Estimates for ideal, clean interfaces

crystal & theory & remark & W$_{sep}$ [J/m²] \\
\hline
Pm-3m YAg(110) on Pnma GeS(001) & ML-r²SCAN+rVV10 & this method failed a lab check: work of separation & 1.71 \\
C2/m NbTe2(20-1) on R-3 ScCl3(0001) & ML-r²SCAN+rVV10 & this method failed a lab check: work of separation & 0.22 \\
P6$_{3}$mc CdBr$_{2}$ (0001) covered by Pm$\bar{3}$n Mo$_{3}$Ga (100) & ML-r²SCAN+rVV10 & this method failed a lab check: work of separation & 0.59 \\
Pm$\bar{3}$m NdCd (110) covered by I4/mmm Hf$_{3}$Te$_{2}$ (001) & ML-r²SCAN+rVV10 & - & 1.01 \\
Pm-3m MgPd(110) on Im-3m Nb(110) & ML-r²SCAN+rVV10 & - & 2.95 \\
Pnma SrY$_{2}$O$_{4}$ (001) covered by Pm$\bar{3}$m ScF$_{3}$ (110) & ML-r²SCAN+rVV10 & - & 1.71 \\
Cmcm CsCuO (110) covered by P6$_{3}$/mmc C (0001) & ML-r²SCAN+rVV10 & this method failed a lab check: work of separation & 0.28 \\
P4$_{2}$/mnm FeF$_{2}$ (001) covered by Fd$\bar{3}$m ScNi$_{2}$ (100) & ML-r²SCAN+rVV10 & this method failed a lab check: work of separation & 3.27 \\
P63/mmc Sc2O2S(0001) on P-3m1 Pd3P2S8(0001) & ML-r²SCAN+rVV10 & - & 0.14 \\
Pnma Cr3C(010) on Cmcm InI(001) & ML-r²SCAN+rVV10 & this method failed a lab check: work of separation & 1.82 \\
I4/mmm NbGa$_{3}$ (001) covered by Fm$\bar{3}$m ScSb (100) & ML-r²SCAN+rVV10 & - & 1.73 \\
Pm-3m HoMg(110) on I-4 Ni3P(100) & ML-r²SCAN+rVV10 & - & 3.37 \\
P$\bar{3}$m1 Ba$_{5}$Ta$_{4}$O$_{15}$ (0001) covered by Cm ScAl$_{3}$N$_{4}$ (010) [wurtzite (11-20)] & ML-r²SCAN+rVV10 & - & 0.95 \\
P6$_{3}$/mmc V$_{2}$AlC (10$\bar{1}$0) covered by Fm$\bar{3}$m GdSb (100) & ML-r²SCAN+rVV10 & - & 1.75 \\
I41md NbAs(001) on P63/mmc C(0001) & ML-r²SCAN+rVV10 & - & 1.39 \\
I4/mmm TiGa3(112) on P42/mnm IrO2(100) & ML-r²SCAN+rVV10 & - & 3.69 \\
P$\bar{4}$3m Cu$_{3}$NbS$_{4}$ (100) covered by Fm$\bar{3}$m LaMg$_{3}$ (110) & ML-r²SCAN+rVV10 & this method failed a lab check: work of separation & 1.31 \\
P4$_{2}$/mnm TiO$_{2}$ (100) covered by P$\bar{6}$m2 WC (10$\bar{1}$0) & ML-r²SCAN+rVV10 & this method failed a lab check: work of separation & 0.77 \\
P4mm PbTiO$_{3}$ (100) covered by I4/mmm SnF$_{4}$ (001) & ML-r²SCAN+rVV10 & - & 0.71 \\
P6/mmm YCu$_{5}$ (10$\bar{1}$0) covered by Pm$\bar{3}$m CoAl (100) & ML-r²SCAN+rVV10 & - & 4.09 \\
P6$_{3}$/mmc Ta$_{3}$AlC$_{2}$ (0001) covered by Fddd TiGe$_{2}$ (111) & ML-r²SCAN+rVV10 & - & 3.78 \\
Pm$\bar{3}$m NbO (110) covered by Cmcm NiB (010) & ML-r²SCAN+rVV10 & - & 1.64 \\
Fm$\bar{3}$m LiCl (100) covered by I$\bar{4}$3d Bi$_{4}$Si$_{3}$O$_{12}$ (100) & ML-r²SCAN+rVV10 & - & 0.55 \\
F-43m InP(100) on Fm-3m LiH(100) & ML-r²SCAN+rVV10 & - & 0.55 \\